These calculated values have been blurred a little, so none is exact.

Applied to a Σ19(331) grain boundary in Ir with O in hole 1, approximate DFT (r2SCAN) gives the segregation energy per defect as about -1.5 eV.
According to approximate hybrid DFT (HSE06), the partition energy (inside AlAs less inside GaAs) for nitrogen occupying the arsenic site at the boundary between the AlAs layer and the underlying GaAs(001) (1.56 × 10¹⁴ atoms per square centimeter) equals about -1.14 eV.
In approximate r2SCAN (VASP, on a learned potential's structure, cutoff ev: 450, mesh ang: 32, semicore: True), the segregation energy per defect associated with a (11-22) grain boundary in ruthenium doped interstitially with oxygen at position 3 is -0.65 eV.
The predicted upper bound on the migration barrier (in all three dimensions) for Ge migration by the interstitial mechanism in La2O3 (P-3m1, hexagonal, charge 0) (remark: The lowest form's or the saddle's largest moves, in the smaller cell and then in HSE06, add up to over 0.8 Å, so HSE06's value is less sure), using approximate DFT (r2SCAN), is 1.8 eV.
According to approximate DFT (r2SCAN), the segregation energy per defect for the Σ9(221) rhodium grain boundary containing an interstitial carbon impurity at position 1 equals about -0.3 eV.
[approximate DFT (r2SCAN)] The partition energy (inside In0.5Al0.5P less inside In0.5Ga0.5P) for antimony occupying the phosphorus site at the boundary between the In0.5Al0.5P layer and the underlying In0.5Ga0.5P(001) (1.55 × 10¹⁴ atoms per square centimeter) is 0.3 eV.
Our approximate DFT (r2SCAN) estimate of the segregation energy (from the interior of AlN) for Mg substituting for Al or Ga at the AlN/GaN(0001) interface (2.85 × 10¹⁴ atoms per square centimeter) is about -0.19 eV.
Here the segregation energy (from the interior of GaAs) for Cu_i at the Al0.25Ga0.75As/GaAs(001) heterointerface (1.56 × 10¹⁴ atoms per square centimeter) is given by approximate hybrid DFT (HSE06) as about -0.10 eV.
This section concerns diffusion of interstitial chromium in cubic yttrium aluminium garnet (Y3Al5O12) (Ia-3d, No. 230, garnet, q=+3, unpaired electrons: 3), whose migration barrier (in all three dimensions) in approximate hybrid DFT (HSE06) is about 1.57 eV.
